Note: every value here is a machine-learned estimate of the named method's result; none was calculated or measured. Some random noise has been added.

Using ML-r²SCAN, we find that the relaxed work of separation for rhombohedral trifluoride-structured AlF<sub>3</sub>(10-10) coated with Ta(110), with phosphorus at 5.0 atoms per nm² at the boundary (remark: not checked against measurements) is 0.1 J/m^2.
Within ML-r²SCAN, the work of separation (relaxed, with the impurity staying on whichever surface gives the lower energy) for Pd(111) on ZrO<sub>2</sub>(-111) (baddeleyite type) with fluorine at 3.0 atoms per nm² between them (remark: not checked against measurements) comes to 1.0 J/m^2.
For Ti(0001)/niobium monoxide-structured NbO(110) with 14.0 fluorine atoms per square nanometre between film and substrate (remark: this method has passed no lab check, and failed one on pairs that react), ML-r2SCAN+rVV10 gives the work of separation (relaxed separated slabs minus the joined interface, per unit area, with the impurity on its preferred side) as about 1.1 J/m^2.
If ML-r2SCAN+rVV10 is used for Co(0001) on pseudobrookite-structured Ta<sub>3</sub>N<sub>5</sub>(011) with an amount of hydrogen equivalent to 0.57 ML where the two meet (remark: this method failed its lab check), the resulting relaxed separation energy per unit area is 1.3 J/m^2.
With ML-r2SCAN+rVV10, the relaxed work of adhesion for W-terminated tungsten carbide-structured WC(0001) coated with Sr(111), with 5.1 carbon atoms per square nanometre at the boundary (remark: this method has passed no lab check, and failed one on pairs that react) is 2.6 J/m^2.
Density functional theory with ML-r²SCAN puts the relaxed film-substrate work of separation for the Nb(110)/BaO-terminated cubic perovskite-structured BaTiO<sub>3</sub>(001) stack with chlorine at an areal density of 9.5 nm^-2 between the layers (remark: not checked against measurements) at 0.4 J/m^2.
With exchange and correlation described by ML-r2SCAN+rVV10, the relaxed separation work (lower of the values for leaving the impurity on the film or on the substrate) for a film of W(110) on MnP-structured PtSi(111) with 2.3 oxygen atoms per square nanometre at the interface (remark: this method has passed no lab check, and failed one on pairs that react) is 3.5 J/m^2.
The relaxed work of separation (cost per unit area of detaching the film, with the impurity on the more favourable face) for rutile-structured SnO<sub>2</sub>(101) covered first with 5.5 carbon atoms per square nanometre and then with Pd(001) (remark: not checked against measurements), according to ML-r²SCAN, is about 0.74 J/m^2.
Going by ML-r2SCAN+rVV10, the work of separation (relaxed separated slabs minus the joined interface, per unit area, with the impurity on its preferred side) for Mo(110) deposited over 1/4 ML of nitrogen on bixbyite-structured Sc<sub>2</sub>O<sub>3</sub>(110) (remark: this method failed a lab check: a work of adhesion's change between two substrates) should be 1.5 J/m^2.
The ML-r²SCAN functional places the relaxed work of separation (cost per unit area of detaching the film, with the impurity on the more favourable face) for the interface between Cu(111) and B-terminated aluminium diboride-structured HfB<sub>2</sub>(0001) containing hydrogen impurities at 5.2e14 cm⁻² (remark: not checked against measurements) at 2.2 J/m^2.
Method: ML-r²SCAN; property: impurity-modified work of separation; structure: the Pd(111)/Pt-terminated delafossite-structured PtCoO<sub>2</sub>(0001) interface with hydrogen at 1/4 monolayer coverage (remark: not checked against measurements); value: about 3.4 J/m^2.
When zircon-structured HfSiO<sub>4</sub>(100) covered first with manganese impurities at 2.6e14 cm⁻² and then with Ni(111) (remark: this method failed a lab check: a work of adhesion's change between two substrates) is treated with ML-r2SCAN+rVV10, the work of separation (relaxed separated slabs minus the joined interface, per unit area, with the impurity on its preferred side) is 1.0 J/m^2.
With ML-r²SCAN, the relaxed work of separation for the Os(0001)/β-YF3-structured YF<sub>3</sub>(001) interface with boron at an areal density of 8.0 nm^-2 (remark: not checked against measurements) is about 0.33 J/m^2.
Estimated work of separation after relaxation for a film of NiAl(110) on N-terminated TaN(11-21) (ε-TaN type) with 0.50 ML of aluminum at the interface (remark: not checked against measurements) (ML-r²SCAN): about 2.3 J/m^2.
If you need the separation energy per unit area (after relaxation, impurity kept on the side that minimizes the energy) for Mg(0001) bonded to bixbyite-structured Sc<sub>2</sub>O<sub>3</sub>(110) with 11.0 oxygen atoms per square nanometre in between (remark: this method failed a lab check: a work of adhesion's change between two substrates), ML-r2SCAN+rVV10 gives about 1.6 J/m^2.
For a film of Cd(0001) on rock salt-structured CaO(110) with 7.1 zirconium atoms per square nanometre at the interface (remark: this method failed a lab check: a work of adhesion's change between two substrates), we find the ML-r2SCAN+rVV10 impurity-modified work of separation to be 2.3 J/m^2.
For Ru(0001)/C-terminated ζ-Fe2N-structured W<sub>2</sub>C(110) with boron at 1/4 monolayer coverage between film and substrate (remark: not checked against measurements), the relaxed work of separation (impurity left on the energetically preferred surface) at the ML-r²SCAN level of theory is 3.5 J/m^2.
